Estimates, from a fitted model

Specification: ML-estimated band gap of CS₁.₉₈Se₀.₀₂, 3.54 eV
Specification: ML-estimated band gap of Tb0.05LiSc0.95S2 (R-3m), 2.89 eV
Specification: ML-estimated band gap of Cd₆MgSe₇, 2.08 eV
Specification: ML-estimated band gap of Cs1.32Rb0.68ZrCl6, 4.60 eV